Estimates, from a fitted model

Columns: ML-estimated thermal conductivity [W/(m K)]; ML-estimated enthalpy of formation ΔH_f [eV/atom]; ML-estimated bulk modulus B [GPa]
Ag$_{2}$GeP$_{2}$: 1.8 -0.06 77
MgCrSe: 4.3 -0.8 66
orthorhombic TlAgTe$_{0.5}$Se$_{0.5}$ (Pnma): 0.25 -0.24 38.1
Gd$_{3}$NbO$_{7}$: 1.0 -3.6 132
NdHBr2: 2.4 -1.8 29.3
GdYS$_{3}$: 1.4 -2.3 79
rhombohedral AgTl$_{2}$Br$_{0.12}$I$_{2.88}$ (R$\bar{3}$): 0.21 -0.53 20.0
Si$_{3}$Sb$_{2}$O$_{9}$: 3.2 -2.5 44.1
CeCu4P12: 4.9 -0.39 89
Ag$_{3}$BiSb$_{2}$Te$_{6}$: 1.5 -0.15 47.1
Cd0.79Be0.21Te: 1.8 -0.47 45.7
Zr5Si6: 27 -0.9 145
PbTi0.7Sn0.3O3: 1.5 -2.2 88
TiCuSb: 6.7 -0.38 93
cubic Cr$_{2}$PTe$_{4}$ (Fd$\bar{3}$m): 1.6 -0.28 38.6
Sr$_{4}$NdB$_{3}$O$_{10}$: 1.4 -3.2 85